Values estimated by a neural network for possibly hypothetical materials (not simulated directly):

[ML-r²SCAN] hexagonal In3W4N6 (indium tungsten nitride) in P-6m2 (remark: without LO-TO splitting): top zone-centre optical mode = 730 cm⁻¹
[ML-PBEsol+U] Be2V2O7 in Fdd2 (remark: without LO-TO splitting): top zone-centre optical mode = 1093 cm⁻¹
[ML-r²SCAN+U] RhMoO3 in P21/c (remark: without LO-TO splitting): top zone-centre optical mode = 682 cm⁻¹
[ML-r²SCANh] orthorhombic ZnGa2As2O in Pmn21 (remark: without LO-TO splitting): top zone-centre optical mode = 515 cm⁻¹
[ML-r²SCAN] monoclinic ZrSiPb2W2O12 in P21/c (remark: without LO-TO splitting): top zone-centre optical mode = 973 cm⁻¹
[ML-r²SCAN] triclinic Nb2W4O17 (niobium tungsten oxide) in P-1 (remark: without LO-TO splitting): top zone-centre optical mode = 1062 cm⁻¹
[ML-r²SCAN] ZrP2O7 in P-1 (remark: without LO-TO splitting): top zone-centre optical mode = 1269 cm⁻¹
[ML-r²SCAN] orthorhombic Sr4Ni3O10 (strontium nickel oxide) in Pnma (remark: without LO-TO splitting): top zone-centre optical mode = 685 cm⁻¹
[ML-r²SCAN] orthorhombic Na2Cd(PO4)F in Pnma (remark: without LO-TO splitting): top zone-centre optical mode = 1114 cm⁻¹
[ML-r²SCAN] CoNi3H6 in P1 (remark: without LO-TO splitting): top zone-centre optical mode = 1572 cm⁻¹
[ML-r²SCAN] cubic Hf-Sc-Tc-Ir compound Hf14ScTc2Ir7 in F-43m (remark: without LO-TO splitting): top zone-centre optical mode = 241 cm⁻¹
[ML-r²SCAN+U] Zn2MoVO7 in P-4m2 (remark: without LO-TO splitting): top zone-centre optical mode = 939 cm⁻¹
[ML-r²SCAN] CaIn2Se4 in P21/c (remark: without LO-TO splitting): top zone-centre optical mode = 256 cm⁻¹
[ML-r²SCAN] ScSnSbS5 in P21/m (remark: without LO-TO splitting): top zone-centre optical mode = 358 cm⁻¹
[ML-r²SCAN+rVV10] Na16PuTe7I42Br6 in P21 (remark: without LO-TO splitting): top zone-centre optical mode = 211 cm⁻¹
[ML-r²SCAN] orthorhombic Y2CuO4 (yttrium copper oxide) in Cmce (remark: without LO-TO splitting): top zone-centre optical mode = 633 cm⁻¹
[ML-r²SCAN] tetragonal TmSc2O4I in P4/mmm (remark: without LO-TO splitting): top zone-centre optical mode = 650 cm⁻¹
[ML-r²SCAN] Sr10Ge4Sb9P3 in Pnma (remark: without LO-TO splitting): top zone-centre optical mode = 357 cm⁻¹
[ML-r²SCAN+U] trigonal Cr4V2O9 (chromium vanadium oxide) in P-3c1 (remark: without LO-TO splitting): top zone-centre optical mode = 700 cm⁻¹
[ML-r²SCAN+rVV10] KRb3SeS3 in R3 (remark: without LO-TO splitting): top zone-centre optical mode = 378 cm⁻¹
[ML-r²SCANh] monoclinic InNbO3 (indium niobium oxide) in P21/c (remark: without LO-TO splitting): top zone-centre optical mode = 818 cm⁻¹
[ML-r²SCAN] tetragonal Na2MgP2O7 in P42/mnm (remark: without LO-TO splitting): top zone-centre optical mode = 1236 cm⁻¹
[ML-r²SCAN] monoclinic CaYAuTe3 (calcium yttrium gold telluride) in P21/m (remark: without LO-TO splitting): top zone-centre optical mode = 181 cm⁻¹
[ML-r²SCAN] cubic Pd-Mg compound Pd3Mg in Pm-3m (remark: without LO-TO splitting): top zone-centre optical mode = 247 cm⁻¹